Calculated results with some random noise added

HfZrO4 (Pc), Si on Hf's site next to W on Hf's site, an ordered alloy; approximate HSE06; binding energy of the neutral pair: -0.11 eV
cuprite Cu2O, H interstitial and a single Mg atom replacing Cu on neighbouring sites; approximate HSE06 (remark: the host may rearrange around Mg_Cu–H_i(0); the host may rearrange around H_i(-1)); binding energy (attraction positive) for Mg_Cu(+1) + H_i(-1) → Mg_Cu–H_i(0): 1.73 eV
C (Fd-3m), single Sn atom replacing C with one C atom in an interstitial position as its nearest neighbour; approximate HSE06 (remark: Sn_C–C_i(-2) may not be converged); stabilization energy of the pair in Sn_C(0) + C_i(-2) → Sn_C–C_i(-2): 3.74 eV
zinc-blende ZnS, vacancy left by a missing Zn atom immediately neighbouring the Na-on-Zn substitution; approximate HSE06 (remark: Na_Zn–v_Zn can rearrange into a lower defect); energy lowering upon pairing, Na_Zn(-1) + v_Zn(-2) → Na_Zn–v_Zn(-3): -1.43 eV